Machine-learning estimates, not calculations

With surrogate r2SCAN+rVV10, we obtain for Pm-3m RuAl(100) on Pmn21 Cu2ZnSiS4(010) (remark: this method failed a lab check: work of separation) a separation work of 2.4 J m-2.
With surrogate r2SCAN+rVV10, we obtain for Pm-3m YMg (111)/P4/mmm MnIr (112) a separation work of 3.38 J m-2.
Calculations on Pmmn Ag3Sn(001) on Pna21 BeSiN2(100) with surrogate r2SCAN+rVV10 (remark: this method failed a lab check: work of separation) yield a separation work of 1.72 J m-2.
With surrogate r2SCAN+rVV10, we obtain for P-3m1 Ta2C(0001) on C2/m NbAs2(001) a separation work of 4.26 J m-2.
Calculations on P6_3/mmc La (0001)/I-42d MgGeP2 (110) with surrogate r2SCAN+rVV10 (remark: this method failed a lab check: work of separation) yield a separation work of 2.41 J m-2.
Calculations on I4/mmm NbGa3 (112)/Fm-3m Pb (111) with surrogate r2SCAN+rVV10 yield a separation work of 1.47 J m-2.
Calculations on P4_12_12 Ti5Si4 (100)/F-43m BAs (111)A with surrogate r2SCAN+rVV10 (remark: this method failed a lab check: work of separation) yield a separation work of 2.56 J m-2.
Calculations on Ni(111) on BN(110) (zinc blende structure) with surrogate r2SCAN+rVV10 (remark: this method failed its lab check) yield an ideal work of separation (W_sep) of 2.12 J m-2.
Calculations on Pbam Ru5Si3 (010)/P4_2/mnm RuO2 (100) with surrogate r2SCAN+rVV10 yield a separation work of 3.1 J m-2.
With surrogate r2SCAN+rVV10, we obtain for Cmcm Pd3S (111)/Fm-3m Au (111) a separation work of 2.59 J m-2.
Calculations on Pa-3 PdAs2(110) on P6/mmm HfB2(10-11) with surrogate r2SCAN+rVV10 yield a separation work of 2.43 J m-2.
With surrogate r2SCAN+rVV10, we obtain for P-43m Cu3TaTe4 (100)/F-43m AlAs (110) a separation work of 0.47 J m-2.